* CeHfO$_{4}$ [P2/c], Cl atom occupying an O lattice site (ClO): ML-r2SCAN with HSE06 band edges (remark: further charges may be stable) charge-state transition level (+/0) referenced to the VBM 2.98 eV
* RhAs2 [P21/c], S on As's site: ML-r2SCAN with HSE06 band edges (remark: further charges may be stable) charge-state transition level (+/0) referenced to the VBM 0.57 eV
* ZnTe (zinc telluride) [P6$_{3}$mc], Te-on-Zn antisite defect (TeZn): ML-r2SCAN+rVV10 with HSE06 band edges (remark: further charges may be stable) charge-state transition level (+/0) referenced to the VBM 0.43 eV
* Sr$_{3}$Ti$_{2}$Zn$_{4}$Ge$_{2}$As$_{10}$ [Imm2], vacancy on the As sublattice (VAs): ML-DD-RSH-CAM (remark: further charges may be stable) charge-state transition level (+/0) referenced to the VBM 0.58 eV
* Ba$_{2}$MgGa$_{2}$P$_{4}$ [C2/m], Si atom occupying a Ga lattice site (SiGa): ML-r2SCAN with HSE06 band edges (remark: further charges may be stable) charge-state transition level (+/0) referenced to the VBM 0.89 eV
* Ba$_{6}$SrZr(BO$_{3}$)$_{6}$ [R$\bar{3}$], N atom occupying an O lattice site (NO): ML-r2SCAN with HSE06 band edges (remark: further charges may be stable) charge-state transition level (+/0) referenced to the VBM 0.77 eV
* V$_{6}$O$_{13}$(MoO$_{3}$)$_{2}$ [P6$_{3}$/m], Pd atom occupying a vanadium lattice site ($\mathrm{Pd_{V}}$): ML-r2SCAN+rVV10 with HSE06 band edges (remark: further charges may be stable) charge-state transition level (+/0) referenced to the VBM 0.65 eV
* Sr$_{3}$SnSe$_{4}$ [I$\bar{4}$3m], Se-on-Sn antisite defect (SeSn): ML-r2SCAN+rVV10 with HSE06 band edges (remark: further charges may be stable) charge-state transition level (+/0) referenced to the VBM 0.37 eV
* αII-vanadyl phosphate, Cl atom occupying an O lattice site ($\mathrm{Cl_{O}}$): ML-r2SCAN+rVV10 with HSE06 band edges (remark: further charges may be stable) charge-state transition level (+/0) referenced to the VBM 1.70 eV
* KNaTe [Pnma], I atom occupying a Te lattice site (ITe): ML-HSE06 hybrid DFT (remark: further charges may be stable) charge-state transition level (+/0) referenced to the VBM 2.89 eV
* KSrF$_{3}$ [Pnma], vacancy on the F sublattice (VF): ML-r2SCAN with HSE06 band edges (remark: further charges may be stable) charge-state transition level (+/0) referenced to the VBM 6.87 eV
* MgBe2Cd7Te10 [I-4], I on Te's site: ML-HSE06 hybrid DFT (remark: further charges may be stable) charge-state transition level (+/0) referenced to the VBM 2.11 eV
* Rb$_{9}$Te$_{2}$H$_{3}$S$_{4}$O$_{24}$ [R3m], H-on-Rb antisite defect (HRb): ML-r2SCAN with HSE06 band edges (remark: further charges may be stable) charge-state transition level (+/0) referenced to the VBM 1.94 eV
* Sr$_{2}$Zr$_{3}$O$_{8}$ [C2/m], I atom occupying an O lattice site (IO): ML-r2SCAN with HSE06 band edges (remark: further charges may be stable) charge-state transition level (+/0) referenced to the VBM 4.66 eV
* AcBN$_{2}$ [P$\bar{1}$], Si atom occupying an Ac lattice site (SiAc): ML-HSE06 hybrid DFT (remark: further charges may be stable) charge-state transition level (+/0) referenced to the VBM 2.20 eV
* Ta$_{2}$O$_{5}$ (tantalum pentoxide) [C2/c], O self-interstitial ($\mathrm{O_{i}}$): ML-HSE06 hybrid DFT (remark: further charges may be stable) charge-state transition level (+/0) referenced to the VBM 1.56 eV
* Ba$_{2}$SiO$_{4}$ (barium orthosilicate) [Pnma], P atom occupying a Si lattice site (PSi): ML-r2SCAN with HSE06 band edges (remark: further charges may be stable) charge-state transition level (+/0) referenced to the VBM 5.36 eV
* ThSe$_{2}$ (thorium diselenide) [P$\bar{6}$2m], Th-on-Se antisite defect (ThSe): ML-HSE06 hybrid DFT (remark: further charges may be stable) charge-state transition level (+/0) referenced to the VBM 0.87 eV
* Bi2Sn3S6 [P-1], Bi on Sn's site: ML-DD-RSH-CAM (remark: further charges may be stable) charge-state transition level (+/0) referenced to the VBM 1.07 eV
* BaIn2Se4 [Fddd], Sn on In's site: ML-r2SCAN+rVV10 with HSE06 band edges (remark: further charges may be stable) charge-state transition level (+/0) referenced to the VBM 1.97 eV
* Nd$_{2}$Se$_{3}$ (neodymium(III) selenide) [Pnma], Nd self-interstitial ($\mathrm{Nd_{i}}$): ML-r2SCAN with HSE06 band edges (remark: further charges may be stable; 4f levels left out) charge-state transition level (+/0) referenced to the VBM 1.03 eV
* K2Ag6SeS3I24 [P-1], interstitial I: ML-r2SCAN+rVV10 with HSE06 band edges (remark: further charges may be stable) charge-state transition level (+/0) referenced to the VBM 0.77 eV
* SrAgP [P6$_{3}$/mmc], S atom occupying a P lattice site (SP): ML-r2SCAN with HSE06 band edges (remark: further charges may be stable) charge-state transition level (+/0) referenced to the VBM 0.88 eV
* Zn$_{2}$GaO$_{2}$N [Cmc2$_{1}$], H interstitial ($\mathrm{H_{i}}$): ML-r2SCAN with HSE06 band edges (remark: further charges may be stable) charge-state transition level (+/0) referenced to the VBM 2.64 eV